Machine-learning estimates, not calculations

With estimated r²SCAN+rVV10, we obtain for Pnma Ca2Ge(001) on Cmcm InPO4(010) an interfacial work of separation of 1.89 J/m².
With estimated r²SCAN+rVV10, we obtain for palmierite-type Ba3P2O8(0001)/cubic LiBr(110) an interfacial work of separation of 0.27 J/m².
With estimated r²SCAN+rVV10, we obtain for Al3Sc(111) on Nb2O5(110) (B-type pentoxide structure) (remark: this method failed a lab check: a work of adhesion's change between two substrates) an interfacial work of separation of 1.63 J/m².
Calculations on cubic PbSe(100)/tetragonal RbN3(101) with estimated r²SCAN+rVV10 yield an interfacial work of separation of 0.24 J/m².